Surrogate-model predictions

When the beryllium–copper complex (Be<sub>Hf</sub>–Cu<sub>i</sub>) in baddeleyite-type hafnium oxide is calculated with ML-predicted HSE06 (remark: shallow levels aren't counted), the (0/-) defect level above the top of the valence band is 3.13 eV.
We ran estimated HSE06 on I on O's site next to Mn on Al's site in θ-Al2O3 (C2/m) (remark: shallow levels aren't counted) and found that its (3+/2+) defect level above the top of the valence band is 0.02 eV.